crystal, symmetry, system, functional, E_surf [J m-2]
Li2TaGa, "P4/nmm, No. 129", (112) surface plane, ML-r2SCAN, 1.01
In4As3Te, "I4/mmm, No. 139", (105) surface plane, ML-r²SCAN+rVV10, 0.57
Bi5TiNbWO15, Cc, (11-2) surface, ML-r2SCAN, 0.75
La5InSe4, "I4/m, No. 87", (310) surface plane, ML-PBEsol, 0.61
W2Ir, I4/mmm, (103) surface, ML-r2SCAN, 3.10
PbHf5O12, "P2, No. 3", (100) surface plane, ML-r2SCAN, 1.43
CaNiCuGa, "R3m, No. 160", (01-18) surface plane, ML-r2SCAN, 1.14
Sr2Fe3Cr(PO4)6, "P1, No. 1", (110) surface plane, ML-r2SCAN, 0.64